Values estimated by a neural network for known or invented materials (not simulated directly).

1. La3ScN4 (P2/c), (10-1)-oriented surface, from the bulk band edges: ML-DFT-HSE06 ionization potential 3.09 eV
2. GaInAs2 (P-4m2), (112)-oriented surface, from the bulk band edges: ML-DFT-r2SCAN ionization potential 5.01 eV
3. La3GaO6 (Cmc21), (110) surface, from the bulk band edges: ML-DFT-HSE06 ionization potential 5.70 eV
4. InWO4 (Cmmm), (111)-oriented surface, from the bulk band edges: ML-DFT-HSE06 ionization potential 5.67 eV
5. Ta2NbO8 (C2), (13-1)-oriented surface, from the bulk band edges: ML-DFT-HSE06 ionization potential 8.49 eV
6. Ti3SiO6 (P21/m), (102)-oriented surface, from the bulk band edges: ML-DFT-HSE06 ionization potential 4.45 eV
7. Ba4As4Se11 (Pnnm), (100) surface, from the bulk band edges: ML-r2SCAN+rVV10 ionization potential 4.90 eV
8. LaBi3O6 (P2/c), (311) surface, from the bulk band edges: ML-DFT-HSE06 ionization potential 5.55 eV
9. ClP2 (P21/c), (001)-oriented surface, from the bulk band edges: ML-DFT-HSE06 ionization potential 5.99 eV
10. K2Rb6Ca3Os8O26 (R-3), (0001)-oriented surface, from the bulk band edges: ML-DFT-r2SCAN ionization potential 3.05 eV
11. Zr4Nb8TeN16O3 (Cmc21), (110)-oriented surface, from the bulk band edges: ML-DFT-r2SCAN ionization potential 5.17 eV
12. Tm(OH)2Cl (P21/m), (10-1)-oriented surface, from the bulk band edges: ML-DFT-HSE06 (remark: 4f levels left out) ionization potential 7.63 eV